Estimates, from a fitted model

For each compound: ML-estimated band gap [eV]; ML-estimated bulk modulus K [GPa]; ML-estimated formation enthalpy [eV/atom]; ML-estimated volume per atom [Å³]
CoW2(SN)2 is 1.04 155 -0.53 13.3
Ba3Ca4Mn2B2O14 is 2.11 103 -2.93 13.3
GeNb2S6 is 0.95 47.9 -0.92 20
TlSbP2S4.8O1.2 is 2.51 18.9 -0.62 24
Zr(MoSe4)2 (space group C2/c) is 0.91 28.8 -0.62 25
Ca2CdAsP is 1.59 54 -1.04 24
Ba2CaAl0.4Ga1.6As4 is 0.85 46.8 -1.00 27
LiHg2ClO2 is 2.62 50 -1.01 17.1
PRbTe10V2 is 0.58 18.0 -0.32 32
Ba2ScGaTe5 is 0.98 32.5 -1.42 34
Mo0.97Ir0.03O2 is 1.08 239 -2.02 11.0
Cs2SnCl5.8Br0.2 is 4.46 10.1 -1.79 31
NaNiCl3 is 3.33 23.7 -1.44 22
PtBiSCl2 (space group Cmcm) is 1.10 46.4 -0.65 23
Se0.4Ca0.6SnO3 is 3.54 104 -2.07 13.5
Mg4ZnBBrN4 is 3.75 80 -1.07 14.6